At the ML-r²SCAN+U level, the (0001) surface of InCoSeS6 in P-31c, trigonal (from the bulk band edges) shows an ionization energy of 6.2 eV. At the ML-r²SCAN with HSE06 band edges level, As-site C (C_{As}) in MgAs2 in I4122, tetragonal (remark: further charges may be stable) shows a (0/−1) CTL above the VBM of 0.5 eV. At the ML-r²SCAN+rVV10 with HSE06 band edges level, rhombohedral LaAlO3(01-12) on a cubic LaAlO3(110) substrate, lattice match 2 shows a VBO (film − the substrate) of 0.8 eV. At the ML-r²SCAN+U level, FrCsNiAgF6 in R3, rhombohedral shows a ΔH_f of -2.3 eV atom⁻¹. According to ML-r²SCAN, the (001) surface of TaTe2B in P21/c, monoclinic has a surface formation energy of 0.1 J m-2. According to ML-r²SCAN, LiMg6Hf11Cd3ZnB30 in P31m, trigonal has a ΔH_f of -0.7 eV atom⁻¹. At the ML-r²SCAN level, RaCu2AsPO8 in P-1, triclinic shows a hole effective mass of 12 m_e. According to ML-r²SCAN+rVV10, monolayer α-In2Se3 (tetrahedral In down) on NbS2 has a rigid work of separation of 0.3 J m-2. According to ML-r²SCAN+rVV10, Re2Sb4O13 in P-1, triclinic has a hole effective mass of 4 m_e. According to ML-HSE, the (0001) surface of CuF3 in R-3, rhombohedral (from the bulk band edges) has an ionization energy of 11.5 eV. At the ML-r²SCAN+rVV10 level, glassy Ti0.58Hf0.26Ta0.1Sr0.06O1.99 (remark: a learned potential made the glass) shows a per-atom formation energy of -3.4 eV atom⁻¹. At the ML-r²SCAN+rVV10 level, glassy Al0.6Ge0.33Ta0.07O1.73 (remark: a learned potential made the glass) shows a mass per unit volume of 4.1 g/cm3.